Surrogate-model predictions

polar orthorhombic HfO2, substitutional silicon on the oxygen sublattice beside aluminum at a hafnium site | surrogate HSE06 | neutral complex dissociation energy: 3.59 eV
corundum (Al2O3), C substituting for Al directly beside the Fe-on-Al substitution | ML-predicted HSE06 | binding energy for C_Al(-3) + Fe_Al(-2) → C_Al–Fe_Al(-5): 0.77 eV
4H-SiC, Ag on C's site next to interstitial O | estimated HSE06 (remark: shallow levels aren't counted) | transition level above valence band (+1/0): 1.08 eV
silicon, Ag_Si-Li_i complex | ML-estimated HSE06 | complex binding energy for total charge 0: 0.85 eV